| Formula | Functional | Remark | Estimated Tauc gap [eV] |
|---|---|---|---|
| a-(Te₀.₈₄Si₀.₁₆)O₂ | ML-r²SCAN with HSE06's shift | a learned potential made the glass; this method failed a lab check | 3.63 |
| a-Ta-Si-Al-Y-O (cation ratio Ta:Si:Al:Y = 35:35:17:13) | ML-r²SCAN with HSE06's shift | a learned potential made the glass; this method failed a lab check | 5.16 |
| amorphous Si81Al19 oxynitride with 42% N | ML-r²SCAN with HSE06's shift | a learned potential made the glass; this method failed a lab check | 5.36 |
| a-Bi-Zr-O (cation ratio Bi:Zr = 58:42) | ML-r²SCAN with HSE06's shift | a learned potential made the glass; this method failed a lab check | 3.46 |